{"formula": "Ba₃In₃N₅", "sg": "P-1, #2", "case": "(10-1) slab", "xc": "ML-r2SCAN", "ionization potential [eV]": 2.6}
{"formula": "Rb2S", "sg": "Fm-3m", "case": "(111) surface", "xc": "ML-r2SCAN", "ionization potential [eV]": 3.0}
{"formula": "Nd₃Ti₂Se₂S₄I₉", "sg": "C2/m, #12", "case": "(001) slab", "xc": "ML-r2SCAN+rVV10", "remark": "4f levels left out", "ionization potential [eV]": 6.1}
{"formula": "Zr2Co4SiO11", "sg": "P63", "case": "(11-20) surface", "xc": "ML-r2SCAN+U", "ionization potential [eV]": 5.9}
{"formula": "Sr₂RuN₄", "sg": "Pnma, #62", "case": "(001) slab", "xc": "ML-r2SCAN+rVV10", "ionization potential [eV]": 3.5}
{"formula": "Bi2OF4", "sg": "P21/c", "case": "(111) surface", "xc": "ML-r2SCAN", "ionization potential [eV]": 7.0}
{"formula": "LiAuGe₂I₆", "sg": "Pa-3, #205", "case": "(100) slab", "xc": "ML-r2SCAN", "ionization potential [eV]": 6.5}
{"formula": "BaSeS₂", "sg": "P-42₁m, #113", "case": "(100) slab", "xc": "ML-r2SCAN+rVV10", "ionization potential [eV]": 5.5}
{"formula": "NaMgAlF₆", "sg": "P321, #150", "case": "(03-32) slab", "xc": "ML-r2SCAN", "ionization potential [eV]": 8.9}
{"formula": "PbSn₂Se₅", "sg": "Pnma, #62", "case": "(001) slab", "xc": "ML-r2SCAN+rVV10", "ionization potential [eV]": 5.3}
{"formula": "LuZrO₃F", "sg": "P2₁, #4", "case": "(101) slab", "xc": "ML-r2SCAN", "ionization potential [eV]": 6.6}
{"formula": "Fr3ScNb2O8", "sg": "P-3m1", "case": "(0001) surface", "xc": "ML-r2SCAN", "ionization potential [eV]": 5.8}